Learned estimates of DFT results for possibly hypothetical materials (not simulated directly).

Calculations on LiSb6Pb3 in P21/m with ML-r2SCAN yield a resistivity–mean free path product along the best axis of 30.8 ×10⁻¹⁶ Ω m².
Calculations on ScYPt2Pd2 in P-3m1 with ML-r2SCAN yield a resistivity–mean free path product along the best axis of 15.0 ×10⁻¹⁶ Ω m².
Calculations on CrFe2Zn in Cmmm with ML-r2SCAN yield a resistivity–mean free path product along the best axis of 8.4 ×10⁻¹⁶ Ω m².
With ML-r2SCAN, we obtain for Ba11AgP6Pd15PtAu5 in Cm a resistivity–mean free path product along the best axis of 29.0 ×10⁻¹⁶ Ω m².
Calculations on La4Y6GaCu12Rh3 in P4/mmm with ML-r2SCAN yield a resistivity–mean free path product along the best axis of 13.9 ×10⁻¹⁶ Ω m².
With ML-r2SCAN, we obtain for InSi3Ge4Ru6 in P4/mmm a resistivity–mean free path product along the best axis of 16.8 ×10⁻¹⁶ Ω m².
Calculations on ZrTaFeRu in P4mm with ML-r2SCAN yield a resistivity–mean free path product along the best axis of 13.6 ×10⁻¹⁶ Ω m².
Calculations on SrIrAgGa2 in P4/mmm with ML-r2SCAN yield a resistivity–mean free path product along the best axis of 31.5 ×10⁻¹⁶ Ω m².
With ML-r2SCAN, we obtain for Y3ReAu2In3 in P-62m a resistivity–mean free path product along the best axis of 14.3 ×10⁻¹⁶ Ω m².
With ML-r2SCAN, we obtain for La3Ta6Sn3Pd11 in Pmmn a resistivity–mean free path product along the best axis of 15.6 ×10⁻¹⁶ Ω m².
Calculations on Er8Cu3Ag12Bi in P1 with ML-r2SCAN yield a resistivity–mean free path product along the best axis of 20.9 ×10⁻¹⁶ Ω m².
With ML-r2SCAN, we obtain for NdOs2 in P63/mmc a resistivity–mean free path product along the best axis of 10.8 ×10⁻¹⁶ Ω m².
Calculations on ThOs2 in P63/mmc with ML-r2SCAN yield a resistivity–mean free path product along the best axis of 15.7 ×10⁻¹⁶ Ω m².
With ML-r2SCAN, we obtain for Co2Mn5S8 in Cm a resistivity–mean free path product along the best axis of 65.4 ×10⁻¹⁶ Ω m².
With ML-r2SCAN, we obtain for MnZn4 in I4/m a resistivity–mean free path product along the best axis of 11.4 ×10⁻¹⁶ Ω m².
With ML-r2SCAN, we obtain for Fe2RhGa8 in P4/mmm a resistivity–mean free path product along the best axis of 18.9 ×10⁻¹⁶ Ω m².
Calculations on SrY2Zn3 in P4/mmm with ML-r2SCAN yield a resistivity–mean free path product along the best axis of 14.0 ×10⁻¹⁶ Ω m².
With ML-r2SCAN, we obtain for BaTa2 in Imma a resistivity–mean free path product along the best axis of 13.9 ×10⁻¹⁶ Ω m².
Calculations on Ba5Si4 in C2/m with ML-r2SCAN yield a resistivity–mean free path product along the best axis of 72 ×10⁻¹⁶ Ω m².
With ML-r2SCAN, we obtain for YCoSr5 in P4/mmm a resistivity–mean free path product along the best axis of 41.5 ×10⁻¹⁶ Ω m².
Calculations on Ti2Al2Cu7Bi4Au in I4 with ML-r2SCAN yield a resistivity–mean free path product along the best axis of 17.6 ×10⁻¹⁶ Ω m².
With ML-r2SCAN, we obtain for Mg3Ti4In8 in C222 a resistivity–mean free path product along the best axis of 26.1 ×10⁻¹⁶ Ω m².
Calculations on CeFe3CoGe in P3m1 with ML-r2SCAN yield a resistivity–mean free path product along the best axis of 20.9 ×10⁻¹⁶ Ω m².
Calculations on W12PtIn3 in Pmmm with ML-r2SCAN yield a resistivity–mean free path product along the best axis of 16.8 ×10⁻¹⁶ Ω m².